V2O5 (space group Pnma), Mo on V's site by ML-r²SCAN+rVV10 with HSE06 band edges (remark: further charges may be stable) => ε(+1/0) − Ev 2.71 eV
monoclinic BaBiO3(111)/rhombohedral Y6WO12(01-12) interface, lattice match 2 by ML-r²SCAN+rVV10 with HSE06 band edges => valence band offset of BaBiO3 with respect to Y6WO12 1.59 eV
LiZrHC3O9 (space group No. 2) by ML-hybrid DFT (HSE06) => electronic dielectric constant 2.73
LaSi4Ni20Se7 (space group No. 139) by ML-r²SCAN+rVV10 => E_f -0.49 eV per atom
TlIn3Se4 (space group No. 97) by ML-DFT (r2SCAN) => conduction-band effective mass 0.34 m0
KLiZnGeP4 (space group No. 82), interstitial P (P_i) by ML-DD-RSH-CAM (remark: further charges may be stable) => ε(0/-1) − Ev 1.27 eV
BaCd6Sb6O22 (space group No. 46) by ML-DFT (r2SCAN) (remark: without LO-TO splitting) => top zone-centre optical mode 785 1/cm
SrMgSbBr (space group P4/nmm) by ML-DFT (r2SCAN) => shear modulus G 17.0 GPa
Ti8Te(112) surface (space group No. 139) by ML-r²SCAN+rVV10 => electron work function 3.62 eV
Cl-doped Ti at 450 K by ML-DFT (r2SCAN) => segregation free energy at grain boundaries (ΔF_seg) -0.41 eV
non-crystalline Al0.43Ca0.38B0.19Ox by ML-DFT (r2SCAN) (remark: a learned potential made the glass) => static dielectric constant 9.1
non-crystalline Ga–Ge–S (11 at.% Ga, 24 at.% Ge and 65 at.% S) by ML-r²SCAN+D3 (remark: a learned potential made the glass) => ΔE_form -0.34 eV per atom
KSi2As2 (space group Immm) by ML-hybrid DFT (HSE06) => predicted band-gap energy 1.37 eV
PdP2S6 (space group No. 5) by ML-r²SCAN+rVV10 => conduction-band effective mass 1.10 m0
CrPd9Cu2 (space group No. 8) by ML-DFT (r2SCAN) => unscreened plasma frequency 3.24 eV
ScCrO3 (scandium chromite) (space group No. 62), (120) facet, from the bulk band edges by ML-hybrid DFT (HSE06) => E_vac − E_VBM 6.75 eV